Machine-learning estimates, not calculations

Crystal	Space group	Case	Functional	Result
polar orthorhombic HfO<sub>2</sub>	#29	substitutional Li on the Hf site neighboring interstitial Hf (Li<sub>Hf</sub>–Hf<sub>i</sub>)	surrogate HSE06	binding energy (positive if they attract) (Li_Hf(-3) + Hf_i(-2) → Li_Hf–Hf_i(-5)) -0.08 eV
wurtzite GaN	P63mc	P on N's site next to Y on Ga's site	ML-predicted HSE06	binding energy (positive if they attract) (P_N(+1) + Y_Ga(0) → P_N–Y_Ga(+1)) -0.18 eV
4H-SiC	-	substitutional Bi on the Si site neighboring a C monovacancy (BiSi–VC)	surrogate HSE06	binding energy (positive if they attract) (Fermi level at the valence band's top) 0.48 eV